{"formula": "amorphous Se-Te-Ti (26 at.% Te and 23 at.% Ti, balance Se)", "xc": "ML-DFT-r2SCAN", "remark": "a learned potential made the glass", "static dielectric constant": 24}